{"compound": "Li5Ni3La2O10", "space_group": "P-1", "method": "ML-HSE06", "estimated band gap [eV]": 1.66}
{"compound": "NH4CaI3", "space_group": "R3", "method": "ML-HSE06", "estimated band gap [eV]": 4.87}
{"compound": "Tl₃Cd₂Br₇", "space_group": "F4̄3m", "method": "ML-HSE06", "estimated band gap [eV]": 3.58}
{"compound": "SbBiTe₄", "space_group": "C222₁", "method": "ML-HSE06", "estimated band gap [eV]": 0.54}
{"compound": "CoS₃", "space_group": "Im3̄", "method": "ML-evGW0", "estimated band gap [eV]": 0.23}
{"compound": "MgAl₂YAsTe₄", "space_group": "P1̄", "method": "ML-HSE06", "estimated band gap [eV]": 1.62}
{"compound": "Rh₃Se₂SCl₃", "space_group": "Pnma", "method": "ML-HSE06", "estimated band gap [eV]": 1.71}
{"compound": "ZnCd₂Cu₂Si₂S₈", "space_group": "I222", "method": "ML-HSE06", "estimated band gap [eV]": 2.61}
{"compound": "B₂OTe₂", "space_group": "Cmc2₁", "method": "ML-HSE06", "estimated band gap [eV]": 1.78}
{"compound": "Pd2HfO6", "space_group": "Pbcn", "method": "ML-HSE06", "estimated band gap [eV]": 2.20}
{"compound": "CaIn₂", "space_group": "P6̄m2", "method": "ML-HSE06", "estimated band gap [eV]": 0.00}
{"compound": "GdYBi₂O₆", "space_group": "P2", "method": "ML-HSE06", "estimated band gap [eV]": 3.81}
{"compound": "Y₂ZrScInO₈", "space_group": "Cm", "method": "ML-HSE06", "estimated band gap [eV]": 4.84}
{"compound": "SrMg₃(CO₃)₄", "space_group": "P3c1", "method": "ML-HSE06", "estimated band gap [eV]": 6.91}
{"compound": "YbMg₂K₂", "space_group": "P3̄m1", "method": "ML-HSE06", "estimated band gap [eV]": 0.00}
{"compound": "C₈H₁₆N₂O₆Zn", "space_group": "P2₁/c", "method": "an ML model of an optimally tuned hybrid", "estimated band gap [eV]": 7.96}
{"compound": "Ga16Nb16BiAs31", "space_group": "Fmm2", "method": "ML-HSEsol", "estimated band gap [eV]": 0.00}
{"compound": "Ca2BiSeO6", "space_group": "P21/m", "method": "ML-HSE06", "estimated band gap [eV]": 0.04}
{"compound": "PbCeCl₆", "space_group": "R3̄", "method": "ML-HSE06", "estimated band gap [eV]": 2.36}
{"compound": "BeCuO", "space_group": "Cmcm", "method": "ML-HSE06", "estimated band gap [eV]": 0.00}
{"compound": "Ba₃SrCr₃MoO₁₀", "space_group": "Pbam", "method": "ML-HSE06", "estimated band gap [eV]": 1.56}
{"compound": "C₁₄H₁₂MnCl₂O₆", "space_group": "P2₁/c", "method": "ML-HSE06", "estimated band gap [eV]": 3.37}
{"compound": "Mg₃₁RuC₄₈", "space_group": "Cm", "method": "ML-HSE06", "estimated band gap [eV]": 1.82}
{"compound": "CsMg₃In₂Br₆Cl₃", "space_group": "R3̄", "method": "ML-HSE06", "estimated band gap [eV]": 3.96}